| crystal | space group | case | method | VBM depth below vacuum [eV] |
|---|---|---|---|---|
| InGa4Sb5 | Imm2 | (031) surface | ML-r²SCAN | 4.70 |
| orthorhombic SnBa2O4 | Pbca | (001) slab | ML-r²SCAN | 3.88 |
| cubic ZnMg15C8 | F-43m | (110) slab | ML-r²SCAN | 3.54 |
| rhombohedral CdLiI3 | R-3 | (21-34) slab | ML-r2SCAN+rVV10 | 6.47 |
| hexagonal CaMgH12Pt2 | P63 | (10-11) slab | ML-r2SCAN+rVV10 | 6.25 |
| orthorhombic Bi2Ac2SrBaS8 | Pnma | (101) slab | ML-r2SCAN+rVV10 | 5.03 |
| Y3BiO6 | Ibca | (111) surface | ML-r2SCAN+rVV10 | 5.01 |
| α-Mg2GeO4 | - | (210) slab | ML-r2SCAN+rVV10 | 6.90 |
| monoclinic BaAg2GeTe2Se2 | C2 | (100) slab | ML-r2SCAN+rVV10 | 4.86 |
| orthorhombic PuO4C | Pmma | (100) slab | ML-r2SCAN+rVV10 | 6.70 |
| rhombohedral ReRaF6 | R-3m | (10-14) slab | ML-r²SCAN | 5.91 |
| TlTaV2O8 | P-3 | (0001) surface | ML-r²SCAN | 7.29 |